Rough figures, taken from calculations and perturbed at random

Calculations on the Li-Sc pair (LiGa–ScGa) in GaN (gallium(III) nitride) with approximate HSE yield a binding energy (positive if they attract) (between neutral defects) of 0.26 eV. With approximate HSE, we obtain for the C-Ta pair (CO–TaHf) in ferroelectric orthorhombic hafnium dioxide (remark: the host may rearrange around C_O–Ta_Hf(+5)) a transition level above valence band (+5/+3) of 2.94 eV. Calculations on C on Al's site next to a vacancy of Al in α-Al2O3 (space group R-3c) with approximate HSE (remark: C_Al–v_Al(-5) may not be converged; the host may rearrange around C_Al–v_Al(-7); C_Al–v_Al(-7) may not be converged) yield a transition level above valence band (-5/-7) of 6.85 eV. With approximate r²SCAN, we obtain for diffusion of the Te_Si-V_Si complex in SiC (silicon carbide) (space group #186) (4H, -2 charge state) a migration barrier (within the (0 0 1) plane) of 4.03 eV.